Task: estimate the ML-r2SCAN result for a (100)-oriented surface of PdSrGeN (P4/nmm, #129).
Answer: E_vac − EF 3.16 eV

Task: estimate the ML-r2SCAN result for the (112) surface of Ce2Rh4Au2B (P4/mmm).
Answer: E_vac − EF 3.75 eV

Q: What does ML-HSE06 give for ReCs2O3Cl3 (Pnma, #62)?
A: The estimated band-gap energy is 3.64 eV.

Q: What does ML-r2SCAN give for a (001)-oriented surface of Tc4IrSi3 (P4/mmm, #123)?
A: The E_vac − EF is 4.83 eV.

Task: estimate the ML-r2SCAN with HSE06 band edges result for V on Al's site in AlV3O9 (P21/m) (in the growth that favours it most) (remark: further charges may be stable).
Answer: formation energy ΔEf with the Fermi level at the center of the bandgap -0.14 eV

Q: What does ML-HSE06 + spin-orbit coupling give for the interface of GaSb0.9375As0.0625 with GaP0.0625As0.9375, strained to GaSb (110) (remark: this method failed a lab check)?
A: The ΔEc (GaAs0.9375P0.0625 relative to GaAs0.0625Sb0.9375) is -0.84 eV.

Task: estimate the ML-r2SCAN+rVV10 result for amorphous 43.4In2O3·20.5Ga2O3·36.1ZnO (remark: a learned potential made the glass).
Answer: Young's modulus of elasticity 106 GPa

Q: What does ML-r2SCAN with HSE06 band edges give for Er5Ga3/Ga2AsSb (001) (remark: this method failed a lab check; 4f levels left out)?
A: The electron Schottky barrier is -0.14 eV.